These calculated values have been blurred a little, so none is exact.

The table lists the approximate DFT-HSE06 (−1/−2) charge transition level below the CBM for Si on Al's site next to interstitial H in alpha-Al2O3 (R-3c) (remark: Si_Al–H_i(-2) has rearranged away from the named sites) as 1.6 eV.
Here the ΔE_seg per defect for a Σ11(113) Mo GB with B inserted interstitially at position 1 is given by approximate r2SCAN (VASP, on a learned potential's structure, mesh ang: 32) as about -3.89 eV.
Method: approximate DFT-r2SCAN; property: partition energy in Si0.5Ge0.5 relative to Si; structure: Be replacing Ge or Si at the interface between Si0.5Ge0.5 and the Si(110) substrate (1.19·10¹⁴ at./cm²) (remark: the alloy is an ordered stand-in); value: about -0.71 eV.
Checked the approximate DFT-HSE06 segregation energy E_seg from the GaAs interior for Se in place of As or P at the interface of In0.5Ga0.5P on GaAs(001) (1.56×10¹⁴ per cm²) and got -0.09 eV.
Property: valence band lineup (P measured from CdZnTe2); system: orthorhombic P (010) deposited on tetragonal CdZnTe2 (100) [zincblende (110)]; approximate r2SCAN+rVV10 with HSE06 band edges value: about 0.03 eV.
[approximate DFT-HSE06] The pair binding energy (neutral pair from neutral constituents, positive if bound) for a defect pair of a Zr-on-Hf substitution and an Al-on-Hf substitution in monoclinic hafnium oxide is 0.75 eV.
The approximate DFT-HSE06 prediction for the interface segregation energy E_seg with respect to bulk Ge of a substitutional Al impurity (Ge or Si site) at the Ge-on-Si(111) interface (1.95·10¹⁴ at./cm²) is about 0.1 eV.
Turning to Ti migration by the vacancy mechanism in ZrN (Fm-3m, rock-salt, on Zr's site, paired with a vacancy of Zr) (remark: The lowest form has the vacancy as far from the guest as the definition allows, so they may repel, and be kept together only by the definition), the approximate DFT-r2SCAN migration barrier in all three dimensions amounts to 4.3 eV.
With exchange and correlation described by approximate r2SCAN+rVV10 with HSE06 band edges, the valence band lineup (ZrS2 measured from MoSSe) for the MoSSe/ZrS2 vdW heterojunction (remark: this method failed a lab check: barrier for holes) is about -1.20 eV.
For Mg on Hf's site next to Sr on Hf's site in HfZrO4 (Pc, an ordered alloy) (remark: the host may rearrange around Mg_Hf–Sr_Hf(-2)), we find the approximate DFT-HSE06 (0/−2) charge transition level below the CBM to be 4.44 eV.
Approximate DFT-HSE06 puts the metastable (0/−1) charge transition level below the CBM for a defect pair of a Na-on-Sn substitution and a Ga-on-Sn substitution in α-tin monoxide (P4/nmm) at about 0.55 eV.
For I4/mcm BaTe2(101) on Fm-3m NaBr(110), approximate r2SCAN+rVV10 with HSE06 band edges gives the conduction band lineup (BaTe2 measured from NaBr) as about -1.61 eV.
In approximate DFT-r2SCAN, the free energy of solute segregation to grain boundaries associated with a solid solution of yttrium in rhodium at a temperature of 850 K is about -1.1 eV.
